Machine-learning estimates, not calculations

Task: estimate the ML-estimated r²SCAN+rVV10 result for a hexagonal C(0001)/chalcopyrite AgGaTe2(101) stack (remark: this method failed a lab check: work of separation).
Answer: work of separation per unit area 0.25 J m-2

Q: What does ML-estimated r²SCAN+rVV10 give for a cubic CoSi(110)/tetragonal Mo2N(001) stack?
A: The work of separation per unit area is 3.26 J m-2.

Task: estimate the ML-estimated r²SCAN+rVV10 result for a rhombohedral Sb(0001)/hexagonal SrAg5(0001) stack.
Answer: work of separation per unit area 1.03 J m-2

Q: What does ML-estimated r²SCAN+rVV10 give for a D88 Ti5Si3(10-11)/orthorhombic IrGe(101) stack?
A: The work of separation per unit area is 4.23 J m-2.

Q: What does ML-estimated r²SCAN+rVV10 give for La(001) in contact with B-terminated MoB2(0001) (remark: this method has passed no lab check, and failed one on pairs that react)?
A: The interface separation energy is 3.8 J m-2.

Task: estimate the ML-estimated r²SCAN+rVV10 result for a β-Li3Sb(100)/cubic SrS(100) stack.
Answer: work of separation per unit area 0.78 J m-2

Q: What does ML-estimated r²SCAN+rVV10 give for a hexagonal TaB2(0001)/tetragonal Ti2N(110) stack?
A: The work of separation per unit area is 5.38 J m-2.

Q: What does ML-estimated r²SCAN+rVV10 give for Pt3Sn(111) in contact with TaC(001) (remark: this method has passed no lab check, and failed one on pairs that react)?
A: The interface separation energy is 2.52 J m-2.

Q: What does ML-estimated r²SCAN+rVV10 give for Cmcm SrSn(001) on Cmcm InI(001) (remark: this method failed a lab check: work of separation)?
A: The work of separation per unit area is 0.98 J m-2.

Task: estimate the ML-estimated r²SCAN+rVV10 result for Fm-3m PtIn2(110) on I41/amd TiO2(101) (remark: this method failed a lab check: work of separation).
Answer: work of separation per unit area 0.58 J m-2

Task: estimate the ML-estimated r²SCAN+rVV10 result for an orthorhombic Ni3B(010)/CrB-type TaB(001) stack.
Answer: work of separation per unit area 6.05 J m-2

Task: estimate the ML-estimated r²SCAN+rVV10 result for P63/mmc NiSb(10-10) on Pmc21 InGaN2(100) [wurtzite (11-20)] (remark: this method failed a lab check: work of separation).
Answer: work of separation per unit area 1.61 J m-2

Task: estimate the ML-estimated r²SCAN+rVV10 result for a cubic Cs2PtCl6(110)/cubic GeTe(110) stack.
Answer: work of separation per unit area 0.24 J m-2

Task: estimate the ML-estimated r²SCAN+rVV10 result for an orthorhombic OsP2(101)/monoclinic Ga2O3(100) stack.
Answer: work of separation per unit area 0.72 J m-2

Task: estimate the ML-estimated r²SCAN+rVV10 result for Fm-3m Pt(110) on Fd-3m Mg2GeO4(110) (remark: this method failed a lab check: work of separation).
Answer: work of separation per unit area 2.08 J m-2

Q: What does ML-estimated r²SCAN+rVV10 give for a TiSi2(010) (Fddd)/hexagonal GaN(10-10) stack (remark: this method failed a lab check: work of separation)?
A: The work of separation per unit area is 1.91 J m-2.

Q: What does ML-estimated r²SCAN+rVV10 give for a tetragonal Hf2Ge(101)/tetragonal Ni2B(101) stack?
A: The work of separation per unit area is 4.07 J m-2.

Task: estimate the ML-estimated r²SCAN+rVV10 result for a hexagonal Mg(0001)/SiC(111)B (F-43m) stack (remark: this method failed a lab check: work of separation).
Answer: work of separation per unit area 2.93 J m-2

Task: estimate the ML-estimated r²SCAN+rVV10 result for a tetragonal BaAu2O4(112)/cubic RuSi(110) stack.
Answer: work of separation per unit area 3.96 J m-2

Task: estimate the ML-estimated r²SCAN+rVV10 result for an orthorhombic SrSn(111)/tetragonal BaAu2O4(112) stack (remark: this method failed a lab check: work of separation).
Answer: work of separation per unit area 3.37 J m-2

Task: estimate the ML-estimated r²SCAN+rVV10 result for a cubic K2Pt(110)/cubic PrN(100) stack.
Answer: work of separation per unit area 0.74 J m-2

Q: What does ML-estimated r²SCAN+rVV10 give for an orthorhombic AuSn4(010)/CuAu-I-type MnPt(001) stack?
A: The work of separation per unit area is 2.75 J m-2.

Q: What does ML-estimated r²SCAN+rVV10 give for a tetragonal CoPt(001)/orthorhombic PdGe(111) stack?
A: The work of separation per unit area is 3.86 J m-2.

Task: estimate the ML-estimated r²SCAN+rVV10 result for a rhombohedral AgScO2(0001)/rhombohedral SrCN2(01-12) stack.
Answer: work of separation per unit area 1.04 J m-2